Surrogate-model predictions

Formula; Method; Remark; Work of separation [J/m²]
Pm-3m VTc(111)/Fm-3m vanadium nitride (100); ML-r2SCAN+rVV10; -; 3.1
F-43m gallium phosphide (111)B/P-3m1 calcium iodide (0001); ML-r2SCAN+rVV10; -; 0.2
I-43m Pd16S7(110) on F-43m ScPdSb(110); ML-r2SCAN+rVV10; this method failed a lab check: work of separation; 2.7
P4/nmm TaMoN(001)/Immm Na2PtO2(001); ML-r2SCAN+rVV10; this method failed a lab check: work of separation; 1.1
P-3m1 PtSe2(0001) on I4/m Hf5Te4(110); ML-r2SCAN+rVV10; -; 0.7
P4/mbm yttrium tetraboride (100)/P-3m1 Ge2As2Te5(0001); ML-r2SCAN+rVV10; this method failed a lab check: work of separation; 1.9
Fd-3m TiW(110) [bcc (110)]/P6/mmm tantalum diboride (10-12); ML-r2SCAN+rVV10; -; 4.6
Fm-3m Co2MnSi(111)/Cmcm CaAg(111); ML-r2SCAN+rVV10; -; 2.6
Pm-3m nickel monoaluminide (110)/R-3m sodium yttrium sulfide (0001); ML-r2SCAN+rVV10; this method failed a lab check: work of separation; 0.5
Fm-3m lanthanum(111)/Pm-3m cobalt aluminide (110); ML-r2SCAN+rVV10; -; 2.9
C2/m cobalt monogermanide (100)/Fm-3m potassium fluoride (100); ML-r2SCAN+rVV10; this method failed a lab check: work of separation; 0.4
R-3m barium hexafluorotitanate (11-20)/Cmc21 aluminum tetraoxycarbide (010); ML-r2SCAN+rVV10; -; 0.7